ML estimates for materials that may not exist (not first-principles results).

[an ML model of a dielectric-dependent hybrid + SOC] β-Al₀.₇₅In₀.₂₅GaO₃/β-AlGaO₃ interface, strained to β-In₀.₅Ga₁.₅O₃ (001) (remark: this method failed a lab check): CBO (β-AlGaO₃ relative to β-Al₀.₇₅In₀.₂₅GaO₃) = 0.34 eV
[ML-r²SCAN+rVV10] Ir(100) contact to MoSe₂ monolayer: unrelaxed work of adhesion = 1.51 J/m^2